At the ML-HSE06 level, Cl₆Cs₂SnSr in Fm-3m shows an estimated electronic band gap of 4.37 eV.
At the ML-r2SCAN level, amorphous Si59Sc41 oxide (remark: a learned potential made the glass) shows a formation energy per atom of -3.19 eV/atom.
At the ML-HSE06 level, CoCr₃O₂₄S₃Y₃ in Cmm2 shows an estimated electronic band gap of 2.95 eV.
At the ML model of a learned potential level, amorphous Ge46Si6Se48 shows a volumetric mass density of 4.47 g/cc.
According to ML-GW (G₀W₀@r2SCAN), CaCuMg₁₄O₁₆ in Pmmm has an estimated electronic band gap of 2.92 eV.
At the ML-r2SCAN level, a single As ↔ B site swap in AsBCaO₅ in P3₁21 (charge: 0) shows an energy cost of swapping two nearby atoms of 2.74 eV.
According to ML-r2SCAN, Ag3ScGeO5 in P21/c has an E_form of -1.57 eV/atom.
According to ML-r2SCAN, non-crystalline Si₂₄.₃Mg₉.₁Ta₄.₆O₄₇.₇N₁₄.₃ (remark: a learned potential made the glass) has a formation energy per atom of -2.43 eV/atom.
According to ML-r2SCAN on a learned potential's paths, interstitial B (Bᵢ) diffusion in B₆Nb₃Zr in P4₂/mcm (path: the easiest) has a migration energy barrier of 0.93 eV.
At the ML-r2SCAN level, HfMo2 on Ge(001) shows an interfacial energy of 0.44 J m-2.
According to ML-r2SCAN+D3, non-crystalline Se-Si-Sb (33 at.% Si and 13 at.% Sb, balance Se) (remark: a learned potential made the glass) has a formation energy per atom of -0.25 eV/atom.
At the ML-r2SCAN level, a (001)-oriented CoSSe₂Y₄ surface in P2/m shows a γ_surf of 1.04 J m-2.
According to ML-r2SCAN with HSE06 band edges, the interface between ReSi and 4H-SiC(0001) (remark: this method failed a lab check) has an n-type SBH of 1.31 eV.
At the ML-r2SCAN level, BHf₅N₄ in Cmcm shows an E_form of -1.70 eV/atom.
According to ML-r2SCAN, Cr dissolved in Pt at 600 K has a free energy of grain boundary segregation of 0.07 eV.
According to ML-r2SCAN, AgSr₂Zn in P2₁/m has an estimated electronic band gap of 0.00 eV.
According to ML-r2SCAN with hybrid band edges, amorphous Nb0.7Mg0.3O2.05 on monolayer WSe2 (remark: a learned potential made the glass; this method failed a lab check) has a conduction band offset E_c(Nb₀.₇Mg₀.₃O₂.₀₅) − E_c(WSe₂) of 0.15 eV.
At the ML-r2SCAN level, a Mo₃Sn/HfO₂ stack (remark: a learned potential made the glass; this method failed a lab check) shows an effective gate work function φ_m,eff of 4.08 eV.
According to ML-r2SCAN+rVV10, CsSe3S3 in P-1 has an effective mass of holes of 1.68 m_0.
According to ML-r2SCAN+U, Co₂InO₉V₂ in C2/c (remark: without LO-TO splitting) has a maximum zone-center phonon frequency (no LO-TO splitting) of 919 cm⁻¹.
According to ML-r2SCAN+rVV10, a (10-17)-oriented MgSrTe₃TiTl surface in R3 has a γ_surf of 0.45 J m-2.
At the ML-r2SCAN level, MgTiN2 in Pna21 shows a static dielectric constant κ of 12.7.
At the ML-r2SCAN level, non-crystalline Mg₂₁.₇Y₂₁.₂Al₅.₃O₃₂.₇N₁₉.₂ (remark: a learned potential made the glass) shows a formation energy per atom of -2.37 eV/atom.
According to ML-r2SCAN, La₅N₆Y in C2/m has a static dielectric constant κ of 193.